Rough figures, taken from calculations and perturbed at random.

The approximate DFT (r2SCAN) number for the solute-vacancy binding energy (positive if they attract) of migration of the Cr_Al–Va_Al pair in aluminium (Fm-3m, No. 225, fcc) (remark: The lowest form has the vacancy as far from the guest as the definition allows, so they may repel, and be kept together only by the definition) is about 0.13 eV.
The approximate DFT (r2SCAN) value of the solute-vacancy binding energy (positive if they attract) for migration of the Ti_Pt–Va_Pt pair in platinum (Fm-3m, No. 225, fcc) (remark: The lowest form has the vacancy as far from the guest as the definition allows, so they may repel, and be kept together only by the definition) is about 0.0 eV.
In the approximate DFT (r2SCAN) description of migration of the Ge_Al–Va_Al pair in aluminium (Fm-3m, No. 225, fcc), the solute-vacancy binding energy (positive if they attract) is 0.17 eV.
Using approximate DFT (r2SCAN), we find that the solute-vacancy binding energy (positive if they attract) for Zr migration by the vacancy mechanism in Ti (P63/mmc, hcp, on Ti's site, paired with a vacancy of Ti) is 0.18 eV.
If approximate DFT (r2SCAN) is used for Pd migration by the vacancy mechanism in Ru (P63/mmc, hcp, on Ru's site, paired with a vacancy of Ru), the resulting solute-vacancy binding energy (positive if they attract) is 0.24 eV.
If you need the solute-vacancy binding energy (positive if they attract) for Ag migration by the vacancy mechanism in Ir (Fm-3m, fcc, on Ir's site, paired with a vacancy of Ir), approximate DFT (r2SCAN) gives 0.1 eV.
Note on migration of the Ti_Ni–Va_Ni pair in nickel (Fm-3m, No. 225, fcc): solute-vacancy binding energy (positive if they attract) with approximate DFT (r2SCAN) is 0.08 eV.
Here the solute-vacancy binding energy (positive if they attract) for migration of the Nb_Ti–Va_Ti pair in titanium (P63/mmc, No. 194, hcp) is given by approximate DFT (r2SCAN) as about 0.1 eV.
In the case of migration of the Zn_Al–Va_Al pair in aluminium (Fm-3m, No. 225, fcc), the solute-vacancy binding energy (positive if they attract) from approximate DFT (r2SCAN) is about 0.01 eV.
